A fitted model's guesses (not calculations)

When monoclinic BaMg(SO$_4$)$_2$ [C2/m, No. 12] is calculated with ML-r2SCAN+U, the predicted gap slope with log volume is -4.3 eV.
We ran ML-r²SCAN on hexagonal Na$_2$Li$_2$Pu$_3$TiTe$_4$S$_4$ [P-6m2, No. 187] and found that its permittivity at 633 nm (ε2) is 3.
When triclinic Ca$_7$YbAl$_{12}$Si$_4$ [P1, No. 1] is calculated with ML-r²SCAN, the reflectance (450 nm) is 56 %.
When Ba5Mg4Ga [P4/mmm] is calculated with ML-r²SCAN, the elastic constant (C66) is 20 GPa.
When monoclinic Ba$_2$Na$_{14}$W$_8$SO$_7$F$_{48}$ [Cm, No. 8] (300 K) is calculated with ML-r2SCAN+U, the lattice thermal conductivity is 0.8 W/(m K).
When tetragonal HfNb$_2$Te [P4mm, No. 99] is calculated with ML-r²SCAN, the cohesive energy is 5.8 eV/atom.
We ran ML-r²SCAN on triclinic Mo$_4$O(PO$_4$)$_2$ [P-1, No. 2] and found that its log moment slope with log volume is 0.3.
We ran ML-r²SCAN on orthorhombic La$_3$Sc$_{15}$Ni$_2$Pd$_{12}$ [Pmc2$_1$, No. 26] and found that its elastic constant (C66) is 34 GPa.